Properties predicted by machine learning for possibly hypothetical materials.

At the ML-r2SCAN meta-GGA level, WZrB4 (P-3m1) shows a unscreened plasma energy of free electrons of 6.39 eV.

At the ML-r2SCAN meta-GGA level, the palladium bismuth selenide Pd5Bi2Se2 (#12) shows a unscreened plasma energy of free electrons of 3.39 eV.

According to ML-r2SCAN meta-GGA, intermetallic Mn3Mg4Pd (#123) has a unscreened plasma energy of free electrons of 4.22 eV.

According to ML-r2SCAN meta-GGA, intermetallic CaNiFeZn (#47) has a unscreened plasma energy of free electrons of 3.74 eV.

According to ML-r2SCAN meta-GGA, intermetallic LiTaMnCo (#99) has a unscreened plasma energy of free electrons of 2.71 eV.

According to ML-r2SCAN meta-GGA, LiMg24In6IrPd2 (#99) has a unscreened plasma energy of free electrons of 4.74 eV.

At the ML-r2SCAN meta-GGA level, intermetallic Nb6CuPd2 (#189) shows a unscreened plasma energy of free electrons of 3.84 eV.

At the ML-r2SCAN meta-GGA level, Y8PtSn2 (C2/m) shows a unscreened plasma energy of free electrons of 1.83 eV.